| Compound | Space group | Case | Functional | Remark | Result |
|---|---|---|---|---|---|
| amorphous SiO2/HfO2 with an oxide layer of 75% Be and 25% Ta | - | - | ML-r²SCAN | a learned potential made the glass; this method failed a lab check; the HfO2 is largely crystalline | V_t shift 0.103 V |
| Ag12Ru4Sr | Pnma | - | ML-r²SCAN | - | plasma frequency 3.23 eV |
| Pm-3m Cu3Au(111) on P-4m2 InGaP2(112) [zincblende (110)] | - | - | ML-r²SCAN+rVV10 with HSE06 band edges | this method failed a lab check | Schottky barrier Φ_n 0.83 eV |
| V2TlK4Te4S3 | C2 | - | ML-r²SCAN+rVV10 | - | electron band mass 3.6 m_0 |
| 2L-Nb2NiSe6 | - | - | ML-r²SCAN+rVV10 | this method failed a lab check | work of adhesion 0.347 J/m^2 |
| Pd4Sn3In5Nd3La | Cm | - | ML-r²SCAN | 4f levels left out | estimated E_gap 0.00 eV |
| BeZnI4 | I222 | - | ML-r²SCAN+rVV10 | - | electron band mass 0.82 m_0 |
| C8H18N4O5 | C2 | (30-1) slab, from the bulk band edges | ML-HSE06 | - | VBM depth below vacuum 6.68 eV |
| Na2PoO3 | Imm2 | - | ML-r²SCAN+rVV10 | - | effective mass of a hole (m*_h) 1.09 m_0 |
| P4/mmm TiAlN2(001) [rock salt (100)] on P-4m2 Si3Ge(110) [diamond structure (100)] | - | - | ML-r²SCAN+rVV10 | this method failed a lab check | interfacial work of separation 2.03 J/m^2 |
| RhMgBa3O6 | R-3c | - | ML-r²SCAN | - | electronic contribution to the dielectric constant from r2SCAN 5.48 |
| glassy As15Ge10Te67S8 | - | - | an ML model of a learned potential | - | density 5.23 g/cm3 |